# Properties predicted by machine learning for possibly hypothetical materials

According to ML-r2SCAN, C7MnSn2V8Y in P2/m has a cohesive energy of 6.00 eV atom⁻¹.